Properties predicted by machine learning for materials that may not exist:

ML-r2SCAN run on Ca5MnAs5P (Cmc2_1) (remark: without LO-TO splitting) finished: highest phonon wavenumber at q = 0 (without LO–TO splitting) = 335 cm⁻¹
ML-HSEsol run on Sc2Zn2Cd4Te9 (P21) (remark: without LO-TO splitting) finished: highest phonon wavenumber at q = 0 (without LO–TO splitting) = 257 cm⁻¹